amorphous Pb47Si31Sn12In10 oxide by ML-r2SCAN+rVV10 (remark: a learned potential made the glass) → modulus of elasticity 47 GPa
CaBiZnVO6 in Ama2, native Ca interstitial (Ca_i) by ML-HSE06 (remark: further charges may be stable) → (0/+1) level relative to the valence band maximum 3.4 eV
diamond(111) contacted by GdB6 by ML-r2SCAN with HSE06 band edges (remark: this method failed a lab check; 4f levels left out) → Schottky barrier height for electrons 4.4 eV
ZrCu4Ge2(1 0 0) in P42/mnm by ML-r2SCAN → WF 4.1 eV